The (0001) face of rhombohedral NbScMg₂O₆ (space group R3) (from the bulk band edges) was studied in ML-r2SCAN, where its ionization energy equals 5.91 eV. melt-quenched amorphous (B₂O₃)₀.₅₁(Y₂O₃)₀.₄₉ was studied in ML-r2SCAN+rVV10 (remark: a learned potential made the glass), where its Young's modulus equals 91 GPa.